Task: estimate the ML-r²SCAN result for PbMgF6 [R-3].
Answer: CBM effective mass 0.9 m_e

Task: estimate the ML-r2SCAN+rVV10 result for melt-quenched amorphous Ti0.52Hf0.48O2 (remark: a learned potential made the glass).
Answer: density 6.7 g/cc

Task: estimate the ML-r²SCAN result for crystalline MoAlN2 on amorphous Al2O3 (remark: a learned potential made the glass; this method failed a lab check).
Answer: Φm,eff 3.3 eV

Q: What does ML-r²SCAN give for one germanium and one ruthenium atom with their lattice sites swapped in RuRh4GeIn2 [P4/mmm] (charge: 0)?
A: The energy required to interchange two atoms on nearby lattice sites is 0.5 eV.

Task: estimate the ML-GW (G0W0@r2SCAN) result for CsNaH2 [P4/nmm].
Answer: estimated Eg 5.1 eV

Q: What does ML-r2SCAN+rVV10 with HSE06 band edges give for 1L SnS/As(0001) (remark: this method failed a lab check)?
A: The Schottky barrier height for electrons is 1.2 eV.

Task: estimate the ML-r2SCAN+rVV10 result for PdCoO2(0001) on top of Bi2Al4O9(010) (remark: this method failed a lab check).
Answer: work of separation (WoS) 1.4 J m-2

Task: estimate the ML model of the study of adsorption in HSE06 (starting from r2SCAN's structures) result for ZnNb2Ru3O12(010) surface [Cmm2].
Answer: adsorption energy E_ads of S at the HSE06 level 0.3 eV